Learned estimates of DFT results for known or invented materials:

When ZrCo2P2 in P-3m1 is calculated with ML-r²SCAN, the phonon-limited resistivity at 300 K is 21.8 μΩ cm.

We ran ML-r²SCAN on Ti6Pt7Al17 in Fm-3m and found that its phonon-limited resistivity at 300 K is 88 μΩ cm.

We ran ML-r²SCAN on Sc2Ga2CuPt3 in P4/mmm and found that its phonon-limited resistivity at 300 K is 24.5 μΩ cm.

We ran ML-PBEsol+SOC on Ni2ScSb6 in P-31m and found that its phonon-limited resistivity at 300 K is 35.9 μΩ cm.

We ran ML-r²SCAN on Sc5SbSe4 in Immm and found that its phonon-limited resistivity at 300 K is 50 μΩ cm.

We ran ML-GGA-PBEsol on PrRuGe in P4/nmm and found that its phonon-limited resistivity at 300 K is 56 μΩ cm.

When Ti3NbN4 in R3m is calculated with ML-r²SCAN, the phonon-limited resistivity at 300 K is 35.1 μΩ cm.

When V3PbS2 in Pbam is calculated with ML-r²SCAN, the phonon-limited resistivity at 300 K is 121 μΩ cm.

We ran ML-PBEsol+SOC on Sc3Te4 in I-43d and found that its phonon-limited resistivity at 300 K is 167 μΩ cm.

When TaMoFe4 in P-3m1 is calculated with ML-r²SCAN, the phonon-limited resistivity at 300 K is 69 μΩ cm.

When NiAuSn2Bi4 in P21/m is calculated with ML-PBEsol+SOC, the phonon-limited resistivity at 300 K is 42.4 μΩ cm.

When Ba5B18 in P4/mmm is calculated with ML-r²SCAN, the phonon-limited resistivity at 300 K is 42.4 μΩ cm.